Properties predicted by machine learning for possibly hypothetical materials (not calculations)

ML-r2SCAN+rVV10 run on Sn₂Ni₄CrTi [P1̄], neutral V_Ti, at the Ti-rich extreme finished: energy of formation = 1.96 eV
ML-r²SCAN run on Sn₃N [P3̄1c], neutral V_N, at the N-rich extreme finished: energy of formation = 0.93 eV
ML-r²SCAN run on C₈H₁₁ClCoN₃O₅P [C2/m], neutral V_Cl, at the Cl-rich extreme finished: energy of formation = 3.45 eV
ML-r²SCAN run on HgLi₂O₂ [I4/mmm], neutral V_Li, at the Li-rich extreme finished: energy of formation = 4.77 eV